Machine-learning estimates, not calculations

## hexagonal Ti<sub>2</sub>InN(0001)/AlB2-type ytterbium disilicide (10-11) stack
surrogate r2SCAN+rVV10 results
work per unit area to separate the interface into two free surfaces: 3.5 J m⁻²

## cubic tantalum carbide (100)/cubic lanthanum monosulfide (100) stack
surrogate r2SCAN+rVV10 results
work per unit area to separate the interface into two free surfaces: 1.27 J m⁻²

## CsCl-type NdCd(110)/tetragonal Si<sub>3</sub>Ge(110) [diamond structure (100)] stack
surrogate r2SCAN+rVV10 results
remark: this method failed a lab check: work of separation
work per unit area to separate the interface into two free surfaces: 2.26 J m⁻²

## cubic calcium selenide (100)/zinc-blende aluminum antimonide (110) stack
surrogate r2SCAN+rVV10 results
work per unit area to separate the interface into two free surfaces: 0.5 J m⁻²

## I41md TaAs(001) on Pnma NiSi(001)
surrogate r2SCAN+rVV10 results
work per unit area to separate the interface into two free surfaces: 4.47 J m⁻²

## orthorhombic Ba<sub>2</sub>ZnBi<sub>2</sub>(110)/hexagonal silicon nitride (11-20) stack
surrogate r2SCAN+rVV10 results
work per unit area to separate the interface into two free surfaces: 1.82 J m⁻²

## P63/mmc Co(10-11) on Pnma ZrPtGe(001)
surrogate r2SCAN+rVV10 results
work per unit area to separate the interface into two free surfaces: 3.51 J m⁻²

## tetragonal tantalum tetratelluride (100)/cubic zinc selenide (110) stack
surrogate r2SCAN+rVV10 results
remark: this method failed a lab check: work of separation
work per unit area to separate the interface into two free surfaces: 0.26 J m⁻²

## D03 triiron silicide (100)/orthorhombic copper monotelluride (001) stack
surrogate r2SCAN+rVV10 results
work per unit area to separate the interface into two free surfaces: 1.79 J m⁻²

## fcc nickel(111)/cubic nickel monoaluminide (111) stack
surrogate r2SCAN+rVV10 results
work per unit area to separate the interface into two free surfaces: 4.05 J m⁻²

## hcp osmium(10-11)/monoclinic SrGa<sub>4</sub>O<sub>7</sub>(100) stack
surrogate r2SCAN+rVV10 results
remark: this method failed a lab check: work of separation
work per unit area to separate the interface into two free surfaces: 2.67 J m⁻²

## cubic Ca<sub>3</sub>BiN(100)/fluorite thorium dioxide (111) stack
surrogate r2SCAN+rVV10 results
work per unit area to separate the interface into two free surfaces: 0.97 J m⁻²